Properties predicted by machine learning.

- Ca3MgS21Sb16Se7 in #147: ML-r2SCAN+rVV10 and PBEsol+U static dielectric constant ε0 55.5
- a-Fe74B12Ni14: ML-r2SCAN (remark: a learned potential made the glass) formation energy per atom (E_form) 0.06 eV atom⁻¹
- N4NiTi6 in #63, (001) surface: ML-r2SCAN surface energy γ 2.27 J m⁻²
- GaN in P63mc, Mg on Ga's site: an ML model of the study of a defect (r2SCAN, against HSE06's band edges) (remark: further charges may be stable) ΔHf of the defect at EF = E_VBM + Eg/2 in its most favorable growth limit 0.83 eV
- LiReO4 in P42/nmc: ML-HSE06 (remark: without LO-TO splitting) highest Γ-point phonon frequency 1025 cm⁻¹
- interface between W(110) and CaZrO3(001) (orthorhombic perovskite type): ML-r2SCAN+rVV10 with HSE06 band edges electron injection barrier 1.39 eV
- In7PdS6Ti3Zr14 in #2, (1-10) surface: ML-r2SCAN work function 3.82 eV
- Mg2Te3Zn in #9, Al(Zn) center, in the growth that favours it most: ML-r2SCAN+rVV10 with HSE06 band edges (remark: further charges may be stable) energy of defect formation with the Fermi level at the gap centre 0.08 eV
- BaHgS2 in #26: ML-r2SCAN κL (avg., isotopically pure, 300 K, r2SCAN-BTE) 1.04 W/(m·K)
- B7Mg2MnTa in #191: ML-PBEsol bulk elastic modulus 200 GPa
- Al2SSe2 in #113: ML-r2SCAN and r2SCAN+rVV10 optical permittivity ε_opt 4.88
- Pbca HfO2(010)/Pca21 Bi2MoO6(100): ML-r2SCAN+rVV10 with HSE06 band edges valence-band edge of HfO2 above that of Bi2MoO6 -0.71 eV
- H10Se2Te3Zr5 in #99: ML-HSE06 predicted energy gap 0.68 eV
- TlLuP2S6 in P21: ML-r2SCAN and r2SCAN+rVV10 optical permittivity ε_opt 5.68
- AlP(001) with a ZrGe overlayer: ML-r2SCAN with HSE06 band edges (remark: this method failed a lab check) electron injection barrier 0.49 eV
- Ca2Nb2O7 on 4H-SiC: ML-r2SCAN with hybrid band edges (remark: a learned potential made the glass; this method failed a lab check) conduction-band edge of Ca2Nb2O7 above that of 4H-SiC -0.25 eV